Surrogate-model predictions

1. VB(010)/BaZnO$_{2}$(01-12) junction: ML-predicted r2SCAN+rVV10 (remark: this method failed a lab check: work of separation) work of separation per unit area 2.39 J m⁻²
2. Hf$_{5}$Ge$_{3}$(10-10)/LaPt$_{2}$(110) junction: ML-predicted r2SCAN+rVV10 work of separation per unit area 3.5 J m⁻²